A machine-learned model estimated all of the following values to approximate the stated functional; they are not calculations or measurements. Some random noise has been added.

At the ML-estimated hybrid DFT (HSE06) level, the binding energy (positive if they attract) (between neutral defects) for the Zn_i–Si_W center in tungstenite (WS2) (No. 194) is 2.2 eV.
In this work, the E<sub>b</sub> (isolated defects minus complex) for neutral pair from neutral constituents for the Au–As complex (Au<sub>i</sub>–As<sub>O</sub>) in wurtzite zinc oxide (P6<sub>3</sub>mc, #186) at the ML-estimated hybrid DFT (HSE06) level is about 1.38 eV.
Going by ML-estimated hybrid DFT (HSE06), the association energy for neutral pair from neutral constituents (positive means attraction) for the complex formed by a S interstitial defect and a Pt interstitial defect in rock-salt MgO should be 4.2 eV.
For a Zn-for-Si substitution paired with a Ta-for-Si substitution in HfSiO₄ (I4₁/amd, tetragonal), ML-estimated hybrid DFT (HSE06) gives the association energy (neutral defects, > 0 is attractive) as about 5.5 eV.
Question: For a Si substitutional on O adjacent to a H interstitial defect in alpha-aluminum oxide (R-3c, no. 167), what is the association energy (neutral pair from neutral constituents, energy released on pairing) in ML-estimated hybrid DFT (HSE06)? Answer: 4.2 eV.
The ML-estimated hybrid DFT (HSE06) result for the binding energy (positive if they attract) (between neutral defects) of the (Ag(Ti)–Hf(Ti)) defect complex in anatase TiO2 (No. 141) is about 0.19 eV.
For H_O–Sc_Hf in ordered Hf0.5Zr0.5O2 (#7, atomically ordered alloy), the E_bind (neutral defects, positive if bound) at the ML-estimated hybrid DFT (HSE06) level of theory is about 1.0 eV.
Question: For Na on Sc's site next to interstitial B in cubic Sc2O3 (Ia-3), what is the Eb (neutral pair from neutral constituents, energy cost of separating the pair) in ML-estimated hybrid DFT (HSE06)? Answer: 7.1 eV.
ML-estimated hybrid DFT (HSE06) | a Te–Nb defect pair (Te(N)–Nb(i)) in alpha-gallium nitride | binding energy of the complex for neutral defects (isolated defects minus complex) | 0.8 eV
Next is a complex of one W atom adsorbed on the sheet and N on the Se sublattice at nearest-neighbour separation in single-layer WSe2 (remark: all defects neutral), where ML-estimated hybrid DFT (HSE06) puts the pair binding energy at 1.0 eV.
Density functional theory with ML-estimated hybrid DFT (HSE06) puts the Eb (isolated defects minus complex) for neutral defects for In on Al's site next to interstitial Mn in zinc-blende AlAs (F-43m) at 0.9 eV.
ML-estimated hybrid DFT (HSE06) predicts the association energy for neutral defects (positive = bound) for the Na_i–v_Si complex in sinoite (Si2N2O) to be 6.08 eV.
Note on the La_W–N_i center in 2H-WS2 (P63/mmc): binding energy (neutral pair from neutral constituents, energy cost of separating the pair) with ML-estimated hybrid DFT (HSE06) is 1.02 eV.
The predicted association energy for neutral pair from neutral constituents (positive = bound) for the Pd-Mg pair (Pd_i–Mg_Ga) in zinc-blende gallium arsenide, using ML-estimated hybrid DFT (HSE06), is about 1.5 eV.
